orthorhombic Pd3Te2(010) on an orthorhombic Ca2Sn(100) substrate was studied in ML-r2SCAN+rVV10 with HSE06 band edges (remark: this method failed a lab check), where its n-type barrier height equals 0.5 eV.
Pm-3m HoRh(110) on C2/c SnNb2O6(100) was studied in ML-r2SCAN+rVV10 with HSE06 band edges (remark: this method failed a lab check; 4f levels left out), where its n-type barrier height equals 0.4 eV.
Within ML-r2SCAN+rVV10 with HSE06 band edges, P63/mmc Ti2GaC(0001) on P-4m2 AlInAs2(100) [zincblende (110)], fit 4 (remark: this method failed a lab check) is found to have an n-type barrier height of 0.4 eV.
Within ML-r2SCAN+rVV10 with HSE06 band edges, Pm-3n Nb3Te(110) on Pna21 LiB3O5(100) (remark: this method failed a lab check) is found to have an n-type barrier height of 2.9 eV.
Within ML-r2SCAN+rVV10 with HSE06 band edges, hexagonal ZrB2(10-11) on a tetragonal MgF2(100) substrate (remark: this method failed a lab check) is found to have an n-type barrier height of 2.6 eV.
Within ML-r2SCAN+rVV10 with HSE06 band edges, P4/mmm TiAl(001) on F-43m AlSb(110) (remark: this method failed a lab check) is found to have an n-type barrier height of 0.9 eV.
tetragonal CoPt(101) on a cubic Rb2PbCl6(100) substrate was studied in ML-r2SCAN+rVV10 with HSE06 band edges (remark: this method failed a lab check), where its n-type barrier height equals 0.3 eV.
fcc Cu(110) on a tetragonal HgCdTe2(100) [zincblende (110)] substrate was studied in ML-r2SCAN+rVV10 with HSE06 band edges (remark: this method failed a lab check), where its n-type barrier height equals -0.3 eV.
Within ML-r2SCAN+rVV10 with HSE06 band edges, fcc Au(110) on a cubic SrTiO3(110) substrate (remark: this method failed a lab check) is found to have an n-type barrier height of 0.6 eV.
fcc Au(100) on a cubic Y3Al5O12(110) substrate was studied in ML-r2SCAN+rVV10 with HSE06 band edges (remark: this method failed a lab check), where its n-type barrier height equals 3.4 eV.
cubic ScAl3(100) on a rhombohedral GeSb2Te4(0001) substrate was studied in ML-r2SCAN+rVV10 with HSE06 band edges (remark: this method failed a lab check), where its n-type barrier height equals -0.1 eV.
orthorhombic Cu2SnTe3(010) on a tetragonal Ga2AsP(001) [zincblende (100)] substrate was studied in ML-r2SCAN+rVV10 with HSE06 band edges (remark: this method failed a lab check), where its n-type barrier height equals 1.3 eV.
Within ML-r2SCAN+rVV10 with HSE06 band edges, hexagonal ZrB2(11-20) on a rhombohedral InSe(0001) substrate (remark: this method failed a lab check) is found to have an n-type barrier height of 0.3 eV.
tetragonal Co2B(101) on a rhombohedral Al2O3(0001) substrate was studied in ML-r2SCAN+rVV10 with HSE06 band edges (remark: this method failed a lab check), where its n-type barrier height equals 4.6 eV.
hexagonal Re(0001) on a hexagonal Sc2O2S(0001) substrate was studied in ML-r2SCAN+rVV10 with HSE06 band edges (remark: this method failed a lab check), where its n-type barrier height equals 1.1 eV.
orthorhombic FeAl6(001) on an orthorhombic Ag2BaSnS4(001) substrate was studied in ML-r2SCAN+rVV10 with HSE06 band edges (remark: this method failed a lab check), where its n-type barrier height equals 0.9 eV.
CsCl-type NdHg(111) on a rocksaline MgMoN2(10-10) substrate, fit 2 was studied in ML-r2SCAN+rVV10 with HSE06 band edges (remark: this method failed a lab check; 4f levels left out), where its n-type barrier height equals 1.3 eV.
Within ML-r2SCAN+rVV10 with HSE06 band edges, bcc Cs(110) on a hexagonal SrTa4O11(10-12) substrate (remark: this method failed a lab check) is found to have an n-type barrier height of 0.6 eV.
Within ML-r2SCAN+rVV10 with HSE06 band edges, Im-3m Mo(110) on P-3m1 CaMg2As2(0001) (remark: this method failed a lab check) is found to have an n-type barrier height of 0.4 eV.
Within ML-r2SCAN+rVV10 with HSE06 band edges, Pnma Co2Si(001) on Pnma MgB4(001) (remark: this method failed a lab check) is found to have an n-type barrier height of 0.9 eV.
Within ML-r2SCAN+rVV10 with HSE06 band edges, bcc Nb(110) on an orthorhombic La2TiO5(100) substrate (remark: this method failed a lab check) is found to have an n-type barrier height of 0.8 eV.
orthorhombic CaAg(010) on an α-Cr2O3(0001) substrate was studied in ML-r2SCAN+rVV10 with HSE06 band edges (remark: this method failed a lab check), where its n-type barrier height equals 1.3 eV.
Within ML-r2SCAN+rVV10 with HSE06 band edges, P63/mmc V2AlC(0001) on Pnma SrCaSi(001) (remark: this method failed a lab check) is found to have an n-type barrier height of 0.4 eV.
trigonal Ta2C(01-11) on an InSe(0001) (P6_3/mmc) substrate was studied in ML-r2SCAN+rVV10 with HSE06 band edges (remark: this method failed a lab check), where its n-type barrier height equals 0.4 eV.